{"formula": "CaTa2O6", "sg": "Pbcn", "case": "(310) surface, from the bulk band edges", "xc": "ML-DFT-HSE06", "IP [eV]": 8.7}
{"formula": "YNaTe₂", "sg": "P2₁/c", "case": "interstitial Na (Naᵢ)", "xc": "ML-DFT-HSE06", "remark": "further charges may be stable", "E(+/0) - E_VBM [eV]": 1.9}